Surrogate-model predictions

| crystal | method | remark | ideal work of separation [J m⁻²] |
|---|---|---|---|
| I4/mmm Bi2O2Se(112) on P4/mmm K2PtCl4(201) | estimated r2SCAN+rVV10 | - | 0.4 |
| Sr2Ru3O10 (100) [C2/m]/PtSb (10-10) [P63/mmc] interface | estimated r2SCAN+rVV10 | - | 1.2 |
| Co (111) [Fm-3m]/GaP (110) [F-43m] interface | estimated r2SCAN+rVV10 | this method failed a lab check: work of separation | 2.5 |
| FeCo (110) [Pm-3m]/MgBr2 (0001) [P-3m1] interface | estimated r2SCAN+rVV10 | this method failed a lab check: work of separation | 0.3 |
| LaOF (101) [P4/nmm]/Rb2O (111) [Fm-3m] interface | estimated r2SCAN+rVV10 | - | 0.3 |
| ZrW2 (110) [Fd-3m]/Cu3Au (100) [Pm-3m] interface | estimated r2SCAN+rVV10 | - | 4.4 |
| Pm-3m LiTl(111) on F-43m GaSb(110) | estimated r2SCAN+rVV10 | this method failed a lab check: work of separation | 1 |
| Pt2Si (100) [I4/mmm]/Cu2CdSnS4 (001) [I-42m] interface | estimated r2SCAN+rVV10 | this method failed a lab check: work of separation | 0.9 |
| LaMg3 (111) [Fm-3m]/AlN (0001)A [P63mc] interface | estimated r2SCAN+rVV10 | this method failed a lab check: work of separation | 3.3 |
| Rh2P (110) [Fm-3m]/LiO (11-20) [P63/mmc] interface | estimated r2SCAN+rVV10 | this method failed a lab check: work of separation | 2 |
| Ca (111) [Fm-3m]/CoSi2 (111) [Fm-3m] interface | estimated r2SCAN+rVV10 | - | 3.1 |
| Ca (111)/Ni2Si (101) stack | estimated r2SCAN+rVV10 | this method has passed no lab check, and failed one on pairs that react | 2.6 |
| I4/mcm Hf2Si(211) on P-6m2 WN(10-10) | estimated r2SCAN+rVV10 | - | 3.2 |
| CoGe (110) [C2/m]/TiGe2 (111) [Fddd] interface | estimated r2SCAN+rVV10 | - | 2.9 |
| TiSi2 (001) [Cmcm]/SrSn (010) [Cmcm] interface | estimated r2SCAN+rVV10 | - | 1 |
| Au (111)/MoO2 (100) stack | estimated r2SCAN+rVV10 | this method has passed no lab check, and failed one on pairs that react | 1.1 |